Predictions of a model fitted to DFT (not simulated directly)

Q: What does ML-DFT (r2SCAN) give for the (31-2) surface of Co2Rh [Cm]?
A: The work function is 4.9 eV.